Values estimated by a neural network for possibly hypothetical materials.

| compound | symmetry | theory | shear modulus G [GPa] |
|---|---|---|---|
| SbO3H | No. 15 | ML-DFT (r2SCAN) | 52 |
| Ge7H5AsO5 | No. 2 | ML-r²SCAN+rVV10 | 10.7 |
| SnTiY2O6 | No. 11 | ML-r²SCAN+rVV10 | 66 |
| Au4Ag3Pd2 | No. 12 | ML-DFT (r2SCAN) | 35.6 |